Estimates, from a fitted model

# ML-estimated θ_D [K]; ML-estimated modulus of compression [GPa]; ML-estimated shear modulus [GPa]
Ba-Cu-Pt compound BaCuPt, 180, 63, 23
In2GeMo5, 340, 190, 80
strontium calcium oxide Sr0.85Ca0.15O, 440, 100, 60
Ga3Ge4Pt9, 230, 180, 48
NiPt3P, 230, 220, 63
Nb-Fe compound Nb2Fe, 390, 200, 76
Sc-V compound Sc0.5V0.5, 330, 90, 34
Pd-Lu-Ni compound PdLuNi6, 350, 170, 69
A15 PdTi3, 340, 140, 49
WO2.62F0.38, 360, 120, 69
YbSi4Ru4 (I41/acd), 380, 190, 80
CoAsTe, 390, 120, 80
CoAgBi, 180, 80, 27
Nb-Sc-V compound NbScV, 250, 100, 30
Sr-Au compound Sr0.9Au0.1, 140, 15, 6.7
BaSe2Co2O, 230, 51, 26
Sm2Si4AuPt6, 260, 180, 60
Ga-Pd-W-Al compound Ga0.046Pd0.004W2Al20, 430, 100, 55
SbF5, 230, 14, 14
potassium gadolinium silver telluride KGd2Ag3Te5, 160, 36, 17
CuRh2Se3.5Te0.5 (Fd-3m), 200, 90, 25
Ta-Ti-V-Y compound TaTiVY (Im-3m), 210, 90, 31
Zn2MnCa2P2O2, 330, 76, 48
copper manganese oxide Cu1.78Mn0.22O2, 360, 130, 38
PtSb1.39Sn0.61, 250, 130, 49
calcium magnesium oxide Ca2MgO3, 690, 120, 90
La-Au-Pb compound La5AuPb3, 150, 51, 22
MgCu2Sb2, 250, 66, 28
Fe10Ga9Cd3Al6Si17, 480, 120, 77
LuNi5Ge2, 340, 160, 58
palladium iridium telluride Pd15Ir2Te15, 210, 100, 28
PbTeO4, 270, 78, 35